Approximate values: calculated results with some random noise added.

Going by approximate PBE0, the ε(0/2-) − Ev for the (Al_Hf + F_i) complex in baddeleyite-type HfO2 (remark: Al_Hf–F_i(0) can rearrange into a lower defect; Al_Hf–F_i can rearrange into a lower defect) should be about 2.5 eV.
Note on the (As_B + Va_B) complex in cubic BAs (F-43m): ε(0/-) − Ev with approximate HSE06 is about 1.11 eV.
We consider the (Ga_In + Ga_In) complex in cubic In2O3, for which the approximate r2SCAN ε(+/0) − Ev is about 0.3 eV.
The table lists the approximate HSE06 ε(2+/+) − Ev for the (Ge_La + O_i) complex in A-type La2O3 as 0.98 eV.
As for the (Al_B + B_N) complex in h-BN (P63/mmc) (remark: Al_B–B_N(+4) may not be converged; Al_B–B_N(+3) may not be converged), the ε(4+/3+) − Ev with approximate PBE0 comes out at 0.55 eV.
Note that the approximate HSE06 ε(+/0) − Ev for C on Si's site next to Ga on Si's site in α-quartz SiO2 (P3221) (remark: the host may rearrange around C_Si–Ga_Si(+1)) is about 0.8 eV.
For the ε(0/-) − Ev of the (B_C + C_i) complex in diamond (C), approximate r2SCAN yields 2.2 eV.
When the (F_O + N_i) complex in monoclinic HfO2 (P21/c) (remark: F_O–N_i(-2) can rearrange into a lower defect; F_O–N_i can rearrange into a lower defect; at or just beyond a band edge in HSE06) is treated with approximate HSE06, the ε(2-/4-) − Ev is 5.70 eV.
For Cl on C's site in 3C-SiC (F-43m), we find the approximate r2SCAN ε(2+/+) − Ev to be 1.4 eV.
If you need the ε(+/3-) − Ev for the C_La defect in A-type La2O3 (remark: C_La(-3) can rearrange into a lower defect; C_La can rearrange into a lower defect; the host may rearrange around C_La(-3)), approximate HSE06 gives 3.84 eV.
Approximate HSE06 predicts the ε(2+/+) − Ev for Ga on Hf's site next to Ti on Hf's site in HfZrO4 (Pc, an ordered alloy) (remark: the host may rearrange around Ga_Hf–Ti_Hf(+1); the host may rearrange around Ga_Hf–Ti_Hf(+2)) to be about 0.4 eV.
The value we adopt for the approximate r2SCAN ε(+/0) − Ev of the (Hf_Al + Va_Al) complex in wurtzite AlN is 0.64 eV.
Entry for the (C_O + Ti_Hf) complex in HfZrO4 (Pc, ordered arrangement of the alloy atoms) (remark: the host may rearrange around C_O–Ti_Hf(+4)): approximate PBE0 ε(4+/2+) − Ev = 3.24 eV.
Our approximate HSE06 estimate of the ε(-/2-) − Ev for the (C_Al + Va_Al) complex in corundum (Al2O3) is about 2.02 eV.
Applied to the (Va_Zn + H_i) complex in InGaZnO4 (P2/m, ordered arrangement of the alloy atoms) (remark: the host may rearrange around v_Zn–H_i(+1)), approximate PBE0 gives the ε(+/-) − Ev as 1.00 eV.
